Estimates, from a fitted model

For each compound: ML-estimated shear modulus [GPa]; ML-estimated volume modulus [GPa]
Ti$_2$AlC$_{0.2}$N$_{0.8}$, 118, 170
Cr$_2$FeB$_2$, 164, 240
Gd$_2$SrAl$_{1.84}$In$_{0.16}$O$_7$ [I4/mmm], 104, 170
RbCaCr$_4$As$_4$, 25.5, 49
V$_4$AuC$_3$, 120, 240
Er0.96Ag0.04 [P63/mmc], 27.5, 47
Zr$_3$SiC$_2$ [P6$_3$/mmc], 123, 170
lithium trifluoroberyllate [Pm-3m], 33.1, 52
Ti$_2$Al$_{0.9}$In$_{0.1}$N, 111, 170
RbBaF$_3$, 17.4, 38
Sc5Sn24, 24.4, 60
Nb$_{0.98}$Ti$_{0.02}$C$_{0.964}$, 202, 300
AlCoF6, 45.4, 32
Ce3Sm, 15.2, 24
Ba$_{0.42}$Ni$_4$Sb$_{1.9}$Sn$_{10.1}$, 39.9, 80
V5GeB2, 156, 220
TiC$_{0.17}$N$_{0.83}$, 194, 290
Nb$_6$AlSiC$_4$, 130, 210
NbIn, 62, 130
Ba0.3K0.7Fe2As2, 29.8, 52
SrGaPO, 43.3, 76
LaCoCl$_6$, 12.2, 27
FeCoPt, 73, 200
ZrMn$_{10}$Si$_8$, 114, 170
YF2, 37.9, 80
Pr2CsTlS4, 22.2, 40
Cu2Ga0.06Ge0.94Se3, 21.9, 48
Fe$_{2.925}$Ca$_{0.081}$Mg$_{0.0649}$Zn$_{0.0041}$Al$_{1.9}$Si$_3$O$_{12}$, 94, 180
Hf0.17Ti0.83C [Fm-3m], 187, 240
Mo$_2$S, 65, 160
potassium calcium fluoride, 28.1, 50
HoAuIn$_5$, 26.8, 67